Machine-learning estimates, not calculations

estimated HSE06 run on diamond, B_C-O_i pair finished: binding energy for E_F pinned at the conduction band's bottom = -1.49 eV
ML-predicted HSE06 run on zinc-blende BN, Mg on B's site next to Ta on B's site (remark: shallow levels aren't counted) finished: transition level for 0/-1 relative to the VBM = 4.74 eV